Surrogate-model predictions

Task: estimate the estimated r2SCAN+rVV10 result for a cubic Ra(110)/cubic BN(110) junction (remark: this method failed a lab check: work of separation).
Answer: separation work 1.2 J/m²

Q: What does estimated r2SCAN+rVV10 give for a cubic LaBi(100)/cubic PdCu₃(100) junction?
A: The separation work is 2 J/m².

Q: What does estimated r2SCAN+rVV10 give for a cubic SrTl(111)/hexagonal MoC(11-20) junction?
A: The separation work is 2.3 J/m².

Task: estimate the estimated r2SCAN+rVV10 result for a cubic ScNi₂(111)/cubic Au(100) junction.
Answer: separation work 3.5 J/m²